Values estimated by a neural network for possibly hypothetical materials.

Cd1 Tm1 in Pm$\bar{3}$m
functional: ML-r²SCAN
intrinsic resistivity at 300 K: 20 micro-ohm cm

CuGaTi2O6 in C2/m
functional: ML-r²SCAN
electron effective mass: 2.4 mₑ

Cu2 Pb1 Se4 Sn1 in Ama2
functional: ML-r2SCAN+rVV10
ΔH$_{f}$: -0.4 eV per atom

glassy 46.9MgO-23.5Al$_{2}$O$_{3}$-29.6SiO$_{2}$ (mol%)
functional: ML-r²SCAN
remark: a learned potential made the glass
formation energy per atom: -3.0 eV per atom

Ag1 C2 Na2 O6 in P2$_{1}$/c
functional: ML-r²SCAN
ΔH$_{f}$: -1.4 eV per atom

In(101) on an Al$_{2}$O$_{3}$(01$\bar{1}$2) (corundum type) substrate
functional: ML-r2SCAN+rVV10 with HSE06 band edges
n-type barrier height: 3.7 eV

Cs1 Cu1 Se3 Zr1 in Cmcm
functional: ML-r2SCAN+rVV10
Tr(κ$_{L}$)/3 of the isotopically pure material at 300 K (BTE, r2SCAN functional): 1.9 W m-1 K-1

H3 I3 N2 P4 S4 in Pnma
functional: ML-r2SCAN+rVV10
ΔH$_{f}$: -0.2 eV per atom

CdSe0.3125Te0.6875/MgSe0.875Te0.125 on GaSb(001)
functional: ML-HSE06 + SOC
remark: this method failed a lab check
band offset CBM(MgSe$_{0.875}$Te$_{0.125}$) − CBM(CdSe$_{0.3125}$Te$_{0.6875}$): 0.8 eV

melt-quenched amorphous Fe$_{58}$B$_{28}$Hf$_{14}$
functional: ML-r²SCAN
remark: a learned potential made the glass; the modulus is about 15% above a fully relaxed glass's
Young's modulus E: 175 GPa

glassy 60ZrO$_{2}$-21SnO$_{2}$-19WO$_{3}$ (mol%)
functional: ML-r2SCAN with HSE06's shift
remark: a learned potential made the glass; this method failed a lab check
estimated Tauc-plot optical bandgap: 4.1 eV

Pb(111) on a matlockite-type BiOCl(001) substrate
functional: ML-r2SCAN+rVV10
remark: this method failed a lab check
ideal work of separation: 0.3 J/m²

HfIrSi in P-62m, (10-10) surface
functional: ML-r²SCAN
E$_{surf}$: 2.5 J/m²

O12 Ru4 Zn3 in Im$\bar{3}$, (310) surface
functional: ML-r²SCAN
work function: 5.5 eV

glassy 40In$_{2}$O$_{3}$-27Ta$_{2}$O$_{5}$-18Ga$_{2}$O$_{3}$-15La$_{2}$O$_{3}$ (mol%)
functional: ML-r2SCAN+rVV10
remark: a learned potential made the glass
material density: 7.0 g/cm^3

K3NbO4 in P2/c
functional: ML-r²SCAN
high-frequency dielectric constant: 3.1

MgGeO$_{3}$ (magnesium metagermanate) in Cmcm, titanium dopant on a germanium site (Ti$_{\mathrm{Ge}}$)
functional: an ML model of the study of a defect (r2SCAN, against HSE06's band edges, with one trapped carrier's self-interaction removed)
remark: further charges may be stable
defect formation energy E$_{f}$ (E$_{F}$ at midgap, most favorable chemical potentials): 0.3 eV

Ga9 Pd2 Tm3 in Immm, (123) surface
functional: ML-r²SCAN
work function: 4.2 eV

Mg4Ba3O7 in P63
functional: ML-HSE06 with spin-orbit coupling where it matters, over all directions
electron effective mass: 0.5 mₑ

ZnIn2Se4 in P-42m
functional: ML-r²SCAN
remark: without LO-TO splitting
highest optical phonon frequency at Γ: 222 cm-1

Ba2 In1 S5 Sm1 in Cmc2$_{1}$
functional: ML-r2SCAN+rVV10
electron effective mass: 0.4 mₑ

Co2 Sc1 Si6 Y1 in Cmmm, (131) surface
functional: ML-r²SCAN
E$_{surf}$: 1.5 J/m²

crystalline Zr$_{3}$WN$_{4}$/Al$_{2}$O$_{3}$ stack
functional: ML-r²SCAN
remark: a learned potential made the glass
unrelaxed work of separation: 1.2 J/m²

Y3Ni2B6 in Immm, (001) surface
functional: ML-r²SCAN
work function: 2.8 eV